| formula | space group | method | estimated band gap Eg [eV] |
|---|---|---|---|
| As2NiZr3 | Pnma, orthorhombic | ML-HSE | 0.0 |
| Al2C7I2Se8Si | P-1, triclinic | ML-HSE | 2.4 |